Predictions of a model fitted to DFT for real and hypothetical materials (not calculations):

| Compound | Functional | Remark | Schottky barrier height for electrons [eV] |
|---|---|---|---|
| Gd3Si5 on aluminum nitride (10-10) | ML-r2SCAN with HSE06 band edges | this method failed a lab check; 4f levels left out | 2.4 |
| Ni3Sn4 on diamond(111) | ML-r2SCAN with HSE06 band edges | this method failed a lab check | 4.2 |